Calculated results with some random noise added

The La_Zr-Mg_Zr complex in monoclinic ZrO2 was studied in approximate HSE06, where its binding energy of the pair in charge state -3 equals 0.06 eV.
Within approximate HSE06, sulfur at a nitrogen site paired with sulfur in place of one nitrogen atom in wurtzite GaN is found to have a binding energy (positive if they attract) (between neutral defects) of -0.32 eV.
Within approximate HSE06, the H interstitial in the first coordination shell of N at a site normally held by O in rutile SnO2 is found to have a pair binding energy (N_O(0) + H_i(+1) → N_O–H_i(+1)) of 0.07 eV.
Within approximate HSE06, N on the O sublattice adjacent to a vacant In site in bixbyite In2O3 (Ia-3) is found to have a binding energy for all-neutral constituents of 3.77 eV.